Estimates from a network trained on simulations for known or invented materials.

With ML-r²SCAN+rVV10 and r²SCAN, we obtain for BaYAgTe$_{2}$Se in Cmcm a ⟨ħω_LO⟩ of 20.6 meV.